{"compound": "InZrNbO6", "space_group": "P-31c", "method": "ML-r2SCAN shifted to the HSE06 gap", "RI at 589 nm (along c)": 2.12}
{"compound": "TlGa(BO3)2", "space_group": "R-3", "method": "ML-r2SCAN shifted to the HSE06 gap", "RI at 589 nm (along c)": 1.88}
{"compound": "Ca₂CoGe₂O₇", "space_group": "P-3m1, #164", "method": "ML-r2SCAN+U shifted to the HSE06 gap", "RI at 589 nm (along c)": 1.83}
{"compound": "SrGe₆O₈", "space_group": "Imm2, #44", "method": "ML-r2SCAN shifted to the HSE06 gap", "RI at 589 nm (along c)": 2.13}
{"compound": "Sr2Ca2SbAsO", "space_group": "I4mm", "method": "ML-r2SCAN+rVV10 shifted to the HSE06 gap", "RI at 589 nm (along c)": 2.99}
{"compound": "Sn₄SeS₃", "space_group": "Pmn2₁, #31", "method": "ML-r2SCAN shifted to the HSE06 gap+SOC", "RI at 589 nm (along c)": 4.64}
{"compound": "CaLa₂In₂O₇", "space_group": "P4₂/mnm, #136", "method": "ML-r2SCAN shifted to the HSE06 gap", "RI at 589 nm (along c)": 2.01}
{"compound": "MnSn₂AsO₈", "space_group": "Cmmm, #65", "method": "ML-r2SCAN+U shifted to the HSE06 gap", "RI at 589 nm (along c)": 2.16}
{"compound": "Ba₂TlAsO₄", "space_group": "Pmmn, #59", "method": "ML-r2SCAN shifted to the HSE06 gap", "RI at 589 nm (along c)": 2.15}
{"compound": "ScHfTaO₆", "space_group": "P4₂nm, #102", "method": "ML-r2SCAN shifted to the HSE06 gap", "RI at 589 nm (along c)": 2.19}
{"compound": "CsLiAg₂Br₄", "space_group": "I-42m, #121", "method": "ML-r2SCAN+rVV10 shifted to the HSE06 gap", "RI at 589 nm (along c)": 1.89}
{"compound": "GaNb2F11", "space_group": "Ibam", "method": "ML-r2SCAN shifted to the HSE06 gap", "RI at 589 nm (along c)": 1.67}
{"compound": "CsZnVO₄", "space_group": "Pnma, #62", "method": "ML-r2SCAN shifted to the HSE06 gap", "RI at 589 nm (along c)": 1.88}
{"compound": "Ba₃Al₂(TeO₃)₆", "space_group": "R-3c, #167", "method": "ML-r2SCAN shifted to the HSE06 gap", "RI at 589 nm (along c)": 1.93}
{"compound": "Cs₇O₂BrF₂", "space_group": "Imm2, #44", "method": "ML-r2SCAN+rVV10 shifted to the HSE06 gap", "RI at 589 nm (along c)": 1.77}
{"compound": "SrNi(CO3)F2", "space_group": "P63/m", "method": "ML-r2SCAN shifted to the HSE06 gap", "RI at 589 nm (along c)": 1.60}
{"compound": "TaNbSi₂P₆O₂₄", "space_group": "Cm, #8", "method": "ML-r2SCAN shifted to the HSE06 gap", "RI at 589 nm (along c)": 1.70}
{"compound": "KBO₂", "space_group": "R-3c, #167", "method": "ML-r2SCAN shifted to the HSE06 gap", "RI at 589 nm (along c)": 1.49}
{"compound": "GeInCrS₄", "space_group": "Imma, #74", "method": "ML-r2SCAN shifted to the HSE06 gap", "RI at 589 nm (along c)": 3.56}
{"compound": "BaLuF₅", "space_group": "C2/c, #15", "method": "ML-r2SCAN shifted to the HSE06 gap+SOC", "RI at 589 nm (along c)": 1.57}
{"compound": "orthorhombic ReF₆", "method": "ML-r2SCAN+rVV10 shifted to the HSE06 gap", "RI at 589 nm (along c)": 1.67}
{"compound": "Sr₄SeSBr₄", "space_group": "Cmm2, #35", "method": "ML-r2SCAN shifted to the HSE06 gap+SOC", "RI at 589 nm (along c)": 1.94}
{"compound": "Y₂CoFeS₆", "space_group": "R-3, #148", "method": "ML-r2SCAN+U shifted to the HSE06 gap", "RI at 589 nm (along c)": 3.88}
{"compound": "BrCl", "space_group": "Imm2, #44", "method": "ML-r2SCAN+rVV10 shifted to the HSE06 gap", "RI at 589 nm (along c)": 2.60}